Neural-network predictions for materials that may not exist:

Crystal  Space group  Case  Functional  Remark  Result
orthorhombic Rb₂Li₃V₃SnO₁₂  Pnma  -  ML-r2SCAN+U  -  bulk modulus B 47.4 GPa
CaO (100) grown on CuAlS₂ (110)  -  -  ML-r2SCAN+rVV10  this method failed a lab check  W_sep 0.83 J/m²
BaF₂ (111)/CrGeTe₃ (0001) stack  -  -  ML-r2SCAN+rVV10 with HSE06 band edges  -  valence-band edge of BaF₂ above that of CrGeTe₃ -3.78 eV
cubic CsLaSnSe₃  P4̄3m  -  ML-r2SCAN+rVV10  -  bulk modulus B 27.1 GPa
orthorhombic BaLuCuSe₃  Cmcm  Mg_{Cu} defect  ML-HSE06  further charges may be stable  charge-state transition level (0/+) referenced to the VBM 1.75 eV
β-Al₀.₂₅In₀.₂₅Ga₁.₅O₃/β-(AlₓGa₁₋ₓ)₂O₃ (x = 0.375) heterostructure grown on β-AlGaO₃(001)  -  -  an ML model of a dielectric-dependent hybrid with spin–orbit coupling  this method failed a lab check  valence-band edge of β-Al₀.₂₅In₀.₂₅Ga₁.₅O₃ above that of β-Al₀.₇₅Ga₁.₂₅O₃ 0.13 eV
Zr₂Pd/CdSe (0001̄) Schottky junction  -  -  ML-r²SCAN  -  interfacial energy -0.53 J/m²
monoclinic Ta₂Mo₃(111) surface  C2/m  -  ML-r²SCAN  -  work function φ 4.34 eV
SnO (001) grown on In₄Sn₃O₁₂ (100), fit 2  -  -  ML-r2SCAN+rVV10  this method failed a lab check  W_sep 0.85 J/m²
orthorhombic Sr₃AlP₃(101) surface  Pnma  from the bulk band edges  ML-r2SCAN+rVV10  -  VBM depth below vacuum 2.64 eV
BaO (100)/ZnCN₂ (110) stack  -  -  ML-r2SCAN+rVV10 with HSE06 band edges  -  valence-band edge of BaO above that of ZnCN₂ 2.22 eV
cubic AsVFe₂(211) surface  Fm3̄m  -  ML-r²SCAN  -  work function φ 4.18 eV
Nb₂Se (100) grown on TaAs (001)  -  -  ML-r2SCAN+rVV10  this method failed a lab check  W_sep 3.16 J/m²
amorphous Si–Sr–La–Mg–O (22.4 at.% Si, 9.9 at.% Sr, 3 at.% La, 2.7 at.% Mg and 62 at.% O)  -  -  ML-r²SCAN  a learned potential made the glass  ΔE_form -3.13 eV atom⁻¹
Nb3V12Tc2Pd10  P2/m  (001) surface  ML-r²SCAN  -  work function φ 4.57 eV
AlAs₁₋ₓPₓ (x = 0.6875)/GaAs heterostructure grown on Si(001)  -  -  ML-HSE06 with spin–orbit coupling  this method failed a lab check  conduction-band edge of GaAs above that of AlAs₀.₃₁₂₅P₀.₆₈₇₅ 0.39 eV
K (111) grown on Cr₅B₃ (112), fit 2  -  -  ML-r2SCAN+rVV10  this method failed a lab check  W_sep 1.33 J/m²
monoclinic TaPd₂Te₃(101̄) surface  P2₁/m  -  ML-r²SCAN  -  CO adsorption energy (r2SCAN) -0.44 eV
orthorhombic BaSrCaSO₆  P222  -  ML-r²SCAN  -  ΔHf -2.70 eV atom⁻¹
amorphous InGeAsTe (atomic ratio In:Ge:As:Te = 24:43:5:28)  -  -  ML-r2SCAN with HSE06's shift  a learned potential made the glass; this method failed a lab check  predicted Eg (Tauc) 0.27 eV
K2NiF4-type K₂FeF₄  -  -  ML-HSE06  -  electronic contribution to the dielectric constant 2.04
amorphous AsTeSe (atomic ratio As:Te:Se = 27:66:7)  -  -  ML-r2SCAN+rVV10  a learned potential made the glass  modulus of elasticity 18.7 GPa
tetragonal Cr₅Rh  P4/mmm  -  ML-r²SCAN  -  ρ(300 K) 36.3 micro-ohm cm
tetragonal La₆Pa₅Ti₄S₂₅  I4₁/amd  -  ML-r²SCAN  -  modulus of rigidity (G) 33.6 GPa
rhombohedral Li₄TaH₉(101̄7) surface  R3  from the bulk band edges  ML-HSE06  -  VBM depth below vacuum 6.69 eV
monoclinic Li₂In₂SnSe₆  Cc  -  ML-r2SCAN+rVV10  -  conduction-band effective mass 0.30 m₀
monoclinic Li₂SeF₆  P2₁/c  -  ML-r2SCAN+rVV10  -  bulk modulus B 34.8 GPa
amorphous Si–In–O (31.9 at.% Si, 1.7 at.% In and 66.4 at.% O)  -  -  ML-r2SCAN+rVV10  a learned potential made the glass  density 2.40 g cm⁻³
tetragonal La₈SnGe₂PbN₂  P4/mmm  -  ML-r²SCAN  -  bulk modulus B 64 GPa
GaN with a Ti₀.₉Sc₀.₁O₁.₉₅ overlayer  -  -  ML-r2SCAN with hybrid band edges  a learned potential made the glass; this method failed a lab check  conduction-band edge of Ti₀.₉Sc₀.₁O₁.₉₅ above that of GaN 0.66 eV
orthorhombic Y₂SiO₅  Pnma  -  ML-HSE06  -  electronic contribution to the dielectric constant 3.37
Td-MoTe₂/monolayer MoSSe (S side down) junction  -  -  ML-r2SCAN+rVV10 with HSE06 band edges  this method failed a lab check  Schottky barrier height for electrons 0.42 eV